Predictions of a model fitted to DFT for real and hypothetical materials (not simulated directly)

Q: What does ML-DFT-r2SCAN give for Au8 Mg1 Zn2 (C2/m)?
A: The formation enthalpy is -0.22 eV/atom.

Q: What does ML-DFT-r2SCAN give for Y1 Zn12 (P2/m)?
A: The formation enthalpy is -0.20 eV/atom.

Task: estimate the ML-DFT-r2SCAN result for Ga3 In1 Rh4 Sr2 (P-4m2).
Answer: formation enthalpy -0.68 eV/atom

Q: What does ML-r2SCAN+rVV10 give for Ge1 Hg4 O4 (P1)?
A: The formation enthalpy is -0.83 eV/atom.

Task: estimate the ML-r2SCAN+U+rVV10 result for Al7 Cu4 Lu1 O16 (P2/m).
Answer: formation enthalpy -2.69 eV/atom

Q: What does ML-r2SCAN+rVV10 give for CaMgGe2S6 (C2/c)?
A: The formation enthalpy is -1.06 eV/atom.

Task: estimate the ML-r2SCAN+rVV10 result for Al2 Mg1 Te4 (Pmm2).
Answer: formation enthalpy -0.65 eV/atom

Q: What does ML-r2SCAN+U give for cubic perovskite rubidium trichloromanganate?
A: The formation enthalpy is -1.95 eV/atom.

Q: What does ML-DFT-r2SCAN give for Ga3 Hf1 Mn3 N6 (Cm)?
A: The formation enthalpy is -0.69 eV/atom.

Task: estimate the ML-HSE06+D3 result for Al1 Ba2 Ca2 Cu2 F1 Li1 O5 Se1 Te1 (P4/nmm).
Answer: formation enthalpy -2.48 eV/atom

Task: estimate the ML-DFT-HSE06 result for AgO2 (I-42d).
Answer: formation enthalpy 0.23 eV/atom

Task: estimate the ML-DFT-r2SCAN result for C16 Er15 In4 Mg5 (P4/mnc).
Answer: formation enthalpy -0.49 eV/atom